Learned estimates of DFT results for possibly hypothetical materials.

ML-r²SCAN+rVV10 with HSE06 band edges run on Ga2Se5 [#34], antimony-for-selenium substitution, growth conditions most conducive to defect formation (remark: further charges may be stable) finished: ΔHf (EF = E_VBM + Eg/2) = 1.3 eV
ML-r²SCAN with HSE06 band edges run on GaAs [#61], palladium-for-arsenic substitution, growth conditions most conducive to defect formation (remark: further charges may be stable) finished: ΔHf (EF = E_VBM + Eg/2) = 1.9 eV
an ML model of the study of a defect (r²SCAN+rVV10, against HSE06's band edges) run on Si2Se [Cmcm], interstitial O (remark: further charges may be stable) finished: defect formation enthalpy at mid-gap EF under the growth conditions most favourable to the defect = 1.6 eV
ML-r²SCAN+rVV10 with HSE06 band edges run on Na3Tm2InSe6 [C2/m], Mg on Tm's site, in the growth that favours it most (remark: further charges may be stable) finished: ΔHf (EF = E_VBM + Eg/2) = -0.1 eV
ML-r²SCAN with HSE06 band edges run on CaSiO3 [#14], hydrogen interstitial, growth conditions most conducive to defect formation (remark: further charges may be stable) finished: ΔHf (EF = E_VBM + Eg/2) = 1.1 eV
an ML model of the study of a defect (r²SCAN, against HSE06's band edges) run on SiTeO5 [C2], interstitial H (remark: further charges may be stable) finished: defect formation enthalpy at mid-gap EF under the growth conditions most favourable to the defect = 0.0 eV
ML-r²SCAN with HSE06 band edges run on wurtzite-stannite Ag2ZnSnS4, antisite tin on the zinc sublattice, growth conditions most conducive to defect formation (remark: further charges may be stable) finished: ΔHf (EF = E_VBM + Eg/2) = 0.9 eV
ML-r²SCAN with HSE06 band edges run on Cu2CdSnTe2S2 [C2], Mg on Cu's site, in the growth that favours it most (remark: further charges may be stable) finished: ΔHf (EF = E_VBM + Eg/2) = 0.7 eV
an ML model of the study of a defect (r²SCAN+rVV10, against HSE06's band edges) run on AlAs [#186], hydrogen interstitial (remark: further charges may be stable) finished: defect formation enthalpy at mid-gap EF under the growth conditions most favourable to the defect = 1.9 eV
ML-r²SCAN with HSE06 band edges run on Ba2MgNpO6 [#225], oxygen interstitial, growth conditions most conducive to defect formation (remark: further charges may be stable) finished: ΔHf (EF = E_VBM + Eg/2) = 2.6 eV
ML-r²SCAN with HSE06 band edges run on HgTeF6 [#163], hydrogen interstitial, growth conditions most conducive to defect formation (remark: further charges may be stable) finished: ΔHf (EF = E_VBM + Eg/2) = 0.5 eV
ML-r²SCAN with HSE06 band edges run on SiO(SO3) [#33], silicon vacancy defect, growth conditions most conducive to defect formation (remark: further charges may be stable) finished: ΔHf (EF = E_VBM + Eg/2) = 4.2 eV